# Output of a DFT surrogate for known or invented materials

melt-quenched amorphous Ge0.35Ga0.33Sn0.21Zn0.11O1.72; ML-r2SCAN+rVV10 (remark: a learned potential made the glass); density 5.24 g/cm³
Mg3ZrNi28SeO36 in P-1, triclinic; ML-r2SCAN+U; mean electron effective mass 1.14 electron masses
melt-quenched amorphous Te0.4Ge0.35Sb0.25; ML-HSE06 (remark: a learned potential made the glass); estimated gap without tail states 1.19 eV
PdCaZn in P4/mmm; ML-r2SCAN; estimated band gap 0.00 eV
barium nitride (Ba3N2) in Ia-3, cubic, (111)-oriented surface; ML-r2SCAN; ionization potential 1.70 eV
Ba2Ag3PdBi4 in P-4m2, tetragonal; ML-r2SCAN+rVV10; estimated band gap 0.00 eV
melt-quenched amorphous La0.52Sb0.36As0.12; ML-r2SCAN+rVV10 (remark: a learned potential made the glass); density 6.28 g/cm³
ZrCrNb(013) slab in Imma, orthorhombic; ML-r2SCAN; work function 3.70 eV
Rb2Al2As2O7 in P-3m1; ML-r2SCAN; hole mass 8.2 m_e
RbCl2F7 in P-1, (010) surface; ML-r2SCAN; ionization potential 8.10 eV
La8As5P in I-4, tetragonal; ML-r2SCAN+rVV10; bulk modulus 68 GPa
Mg4V2O9 in Ibam, orthorhombic; ML-r2SCAN+U; formation energy -2.75 eV per atom